Estimates for ideal, clean interfaces

ML-estimated r2SCAN+rVV10 predicts that NiAl(110) [Pm-3m]/Nb4AlC3(0001) [P6_3/mmc] has a work of separation W_sep of 4.13 J m⁻².

ML-estimated r2SCAN+rVV10 predicts that Pm-3m ZrRh3(111) on R-3 MgPdF6(01-12) (remark: this method failed a lab check: work of separation) has a work of separation W_sep of 3.53 J m⁻².

ML-estimated r2SCAN+rVV10 gives Nb5N6(0001) [P6_3/mcm]/GdGaO3(110) [Pnma] (remark: this method failed a lab check: work of separation) a work of separation W_sep of 2.81 J m⁻².

ML-estimated r2SCAN+rVV10 gives PdCu3(111) [Pm-3m]/HfB2(0001) [P6/mmm] a work of separation W_sep of 4.68 J m⁻².

ML-estimated r2SCAN+rVV10 predicts that Na(110) on SiC(10−10) (4H structure) (remark: this method failed its lab check) has a work of separation W_sep of 1.62 J m⁻².

ML-estimated r2SCAN+rVV10 gives NaCl(100) [Fm-3m]/Ba3As2O8(01-12) [R-3m] a work of separation W_sep of 0.5 J m⁻².

ML-estimated r2SCAN+rVV10 predicts that HoS(100) [Fm-3m]/RuSe2(100) [Pa-3] (remark: this method failed a lab check: work of separation) has a work of separation W_sep of 1.46 J m⁻².

ML-estimated r2SCAN+rVV10 predicts that Immm K2PtS2(011) on Fd-3m Ge(111) has a work of separation W_sep of 0.58 J m⁻².

ML-estimated r2SCAN+rVV10 predicts that the Mg(0001)–Mo2N(100) interface (remark: this method has passed no lab check, and failed one on pairs that react) has a work of separation W_sep of 2.33 J m⁻².

ML-estimated r2SCAN+rVV10 gives TaSi2(10-11) [P6_422]/ZnF2(100) [P4_2/mnm] (remark: this method failed a lab check: work of separation) a work of separation W_sep of 1.25 J m⁻².

ML-estimated r2SCAN+rVV10 gives Ru(10-10) [P6_3/mmc]/TiSb2(101) [I4/mcm] a work of separation W_sep of 3.57 J m⁻².

ML-estimated r2SCAN+rVV10 gives Pt2Si3(0001) [P6_3/mmc]/Ho2O2Se(01-11) [P-3m1] (remark: this method failed a lab check: work of separation) a work of separation W_sep of 1.58 J m⁻².